These calculated values have been blurred a little, so none is exact

Q: What does approximate HSE06 hybrid DFT give for F on O's site next to interstitial H in HfO2 (space group Pca21)?
A: The pair binding energy (energy released on pairing) for (F_O–H_i) (q = -2) from F_O (q = -1) + H_i (q = -1) is 0.63 eV.